ML estimates for real and hypothetical materials

Crystal, Space group, Theory, Result
palladium dioxide, R-3, ML-r2SCAN+rVV10, hole effective mass m_h* 4.7 m₀
Ag₃PaTe₄, Pmn2₁, ML-r2SCAN meta-GGA, hole effective mass m_h* 0.92 m₀
NaTl₄In₇I₆Br₆, P2₁/c, ML-r2SCAN+rVV10, hole effective mass m_h* 0.43 m₀
Ti₂V₂SiO₁₀, Cc, ML-r2SCAN+U, hole effective mass m_h* 7.9 m₀
H3P7O9, P1, ML-r2SCAN+U, hole effective mass m_h* 2.52 m₀
Cs₂SbO₄, P4₁22, ML-r2SCAN meta-GGA, hole effective mass m_h* 13.1 m₀
Al4BiSb3, R3m, "ML-HSE06 with spin-orbit coupling where it matters, averaged at 300 K, over all directions", direction-averaged hole mass from HSE06 0.33 m₀
V₂Fe₉Cu₆As₉O₃₉, C2/c, ML-r2SCAN+U, hole effective mass m_h* 16.6 m₀
Cs₂LiIrCl₆, P-3m1, ML-r2SCAN+rVV10, hole effective mass m_h* 4.9 m₀
NdCr(BO₃)₂, R-3, ML-r2SCAN meta-GGA, hole effective mass m_h* 3.6 m₀
Fr₆Sc₅IF₂₃, C2/c, ML-r2SCAN meta-GGA, hole effective mass m_h* 32.3 m₀
AgFeIn₄Se₈, F-43m, ML-r2SCAN meta-GGA, hole effective mass m_h* 1.26 m₀
Cs₂YWO₄(PO₄), C2/c, ML-r2SCAN meta-GGA, hole effective mass m_h* 16.6 m₀
SrLa2GeN4, Ibam, ML-r2SCAN meta-GGA, hole effective mass m_h* 1.26 m₀
Ba₅Ti₂As₆, Pbam, ML-r2SCAN+rVV10, hole effective mass m_h* 0.88 m₀
SrZn4Pd3F16, Cmmm, ML-r2SCAN meta-GGA, hole effective mass m_h* 6.6 m₀
TiH₆O₂F₆, P321, ML-r2SCAN+rVV10, hole effective mass m_h* 14.6 m₀
Fr₂CoHf₂Se₆, C2/m, ML-r2SCAN+rVV10, hole effective mass m_h* 1.45 m₀
NaK2Ag3P2, R-3m, ML-r2SCAN+rVV10, hole effective mass m_h* 0.65 m₀
SrBiPTe, R3m, ML-r2SCAN+rVV10, hole effective mass m_h* 0.58 m₀
Rb₂PtBr₂Cl₄, I4/mmm, ML-r2SCAN+rVV10, hole effective mass m_h* 2.07 m₀
AsH4MnBr3, P63, ML-r2SCAN+U+rVV10, hole effective mass m_h* 3.9 m₀
Ba₃CaPb₂O₆, P2₁2₁2₁, ML-r2SCAN meta-GGA, hole effective mass m_h* 1.98 m₀
Zn₃NF₃, Pm-3m, ML-r2SCAN meta-GGA, hole effective mass m_h* 0.92 m₀
VMoO₃, R-3, ML-r2SCAN+U, hole effective mass m_h* 5.0 m₀
Na₈Fe₂O₇, P2₁/c, ML-r2SCAN+U, hole effective mass m_h* 22.3 m₀
Na₂ScCrS₄, P2/m, ML-r2SCAN meta-GGA, hole effective mass m_h* 1.17 m₀
SrCaMn(PO₄)₂, P-1, ML-r2SCAN meta-GGA, hole effective mass m_h* 26.0 m₀
C3H12F3N, Pnma, ML-r2SCAN+rVV10, hole effective mass m_h* 13.1 m₀
TlF2, C2/m, ML-r2SCAN meta-GGA, hole effective mass m_h* 2.38 m₀
LaY₃Bi₈Br₄O₁₆, Cc, ML-r2SCAN meta-GGA, hole effective mass m_h* 2.91 m₀
Li₃Ta₇O₁₉, P6₃/m, ML-r2SCAN meta-GGA, hole effective mass m_h* 3.5 m₀